Estimates, from a fitted model

Columns: ML-estimated fundamental gap [eV]; ML-estimated bulk modulus K [GPa]; ML-estimated melting point [K]; ML-estimated highest phonon frequency [cm⁻¹]; ML-estimated formation energy [eV/atom]
Cd₀.₉₂₆Al₀.₀₆₆Se₀.₀₅Te₀.₉₅₈, 1.57 42.2 1225 250 -0.52
Ni₀.₈₄Fe₀.₁₆O, 3.67 189 1972 500 -1.31
NaTi2Ga5O12 (Pbam), 3.52 151 1609 860 -2.52
AgSbSe₀.₄S₁.₆, 1.53 31.5 788 320 -0.24
H₁.₉F₀.₁, 12.81 1.65 42.1 3800 -0.05
Ba2Ga0.05Mn0.95SbO6, 1.80 131 1921 700 -2.54
In₀.₇₅Bi₀.₂₅Cl₃, 3.77 17.5 588 320 -1.23
Nd₀.₉₉Ga₀.₀₁AgTe₂, 1.12 47.0 1384 150 -1.09